Values estimated by a neural network for materials that may not exist

According to ML-DFT-r2SCAN, glassy aluminum tantalum yttrium oxide (Ta/(Al+Ta+Y) = 0.23, Y/(Al+Ta+Y) = 0.14) (remark: a learned potential made the glass) has an energy of formation per atom of -3.2 eV atom⁻¹.
According to ML-DFT-r2SCAN, TiGe7O16 [Cmmm, no. 65] (temperature: 300) has a lattice contribution to the thermal conductivity at 300 K (directional average, single isotope per element, r2SCAN + BTE) of 30 W/m·K.